Rough figures, taken from calculations and perturbed at random.

According to approximate HSE, the binding energy for Zr$_\text{Hf}^{0}$ + V$_\text{Hf}^{-4}$ ⇌ (Zr$_\text{Hf}$-V$_\text{Hf}$)$^{-4}$ (isolated defects minus complex) for a Hf vacancy paired with a substitutional Zr impurity at the Hf site (V$_\text{Hf}$–Zr$_\text{Hf}$) in monoclinic hafnium oxide (P2$_1$/c, no. 14) (remark: Zr_Hf–v_Hf(-4) may not be converged; v_Hf(-4) may not be converged) equals about -0.24 eV.
Property: electron Schottky barrier; system: orthorhombic scandium(III) sulfide (001) with a hexagonal chromium aluminum carbide (0001) overlayer (remark: this method failed a lab check: a barrier's change between two metals on one substrate); approximate r2SCAN+rVV10 with HSE06 band edges value: about 0.6 eV.
Note on the calcium zirconate/strontium hafnate heterojunction, pseudomorphic on Sr$_{0.5}$Ca$_{0.5}$Zr$_{0.75}$Sn$_{0.25}$O$_3$(001) (remark: this method failed a lab check: barrier for electrons): ΔE$_c$ (second layer relative to the first layer) with approximate dielectric-dependent hybrid + spin-orbit coupling is 0.31 eV.
Density functional theory with approximate r²SCAN puts the metastable (+5/+4) charge transition level above the VBM for a Mg vacancy paired with a substitutional N impurity at the O site (V$_\text{Mg}$–N$_\text{O}$) in B1 magnesium oxide (remark: N_O–v_Mg(+5) may not be converged; N_O–v_Mg can rearrange into a lower defect) at about -0.30 eV.
Note that the approximate r2SCAN+rVV10 with HSE06 band edges ΔE$_v$ (film relative to the substrate) for tetragonal manganese dioxide (110)/tetragonal InGaSb$_2$(100) [zincblende (110)] is -1.6 eV.
The approximate HSE value of the migration barrier in the (0 0 1) plane for migration of the Zn interstitial in lanthanum oxide (La$_2$O$_3$) (P-3m1, no. 164, hexagonal, doubly positive) (remark: The lowest form's or the saddle's largest moves, in the smaller cell and then in HSE06, add up to over 0.8 Å, so HSE06's value is less sure) is about 0.5 eV.
Approximate HSE three-dimensional migration energy for migration of the S interstitial in germanium dioxide (GeO$_2$) (P3$_1$21, no. 152, α-quartz, doubly positive): about 1.1 eV.
In the case of C replacing Ge or Si at the interface between Ge and the Si(110) substrate (1.59×10¹⁴ per cm²), the solute segregation energy ΔE$_{seg}$ referenced to a bulk-like site in Si from approximate r²SCAN is about -0.08 eV.
Density functional theory with approximate HSE06 + spin-orbit coupling puts the ΔE$_c$ (second layer relative to the first layer) for the InAs$_{1-x}$Sb$_x$ (x = 0.75)/In$_x$Ga$_{1-x}$Sb (x = 0.875) heterojunction, pseudomorphic on InAs$_{0.25}$Sb$_{0.75}$(001) (remark: a layer has next to no gap) at 0.37 eV.
With the approximate r2SCAN+rVV10 functional, the ideal work of separation for a cubic YNiBi(110)/tetragonal zinc germanium phosphide (110) junction works out to about 1.94 J/m2.
With exchange and correlation described by approximate HSE06 + spin-orbit coupling, the ΔE$_c$ (second layer relative to the first layer) for the aluminum antimonide/In$_{0.875}$Ga$_{0.125}$As$_{0.6875}$Sb$_{0.3125}$ heterojunction, pseudomorphic on GaSb(001) is about -1.2 eV.
With the approximate r²SCAN functional, the binding energy for Ge$_\text{Al}^{+1}$ + V$_\text{N}^{0}$ ⇌ (Ge$_\text{Al}$-V$_\text{N}$)$^{+1}$ (isolated defects minus complex) for a N vacancy paired with a substitutional Ge impurity at the Al site (V$_\text{N}$–Ge$_\text{Al}$) in wurtzite aluminum nitride works out to about 1.2 eV.
The migration barrier height along [0 1 0] that approximate r²SCAN assigns to migration of the C interstitial in yttrium oxide (Y$_2$O$_3$) (Ia-3, no. 206, bixbyite, doubly negative) is 2.04 eV.
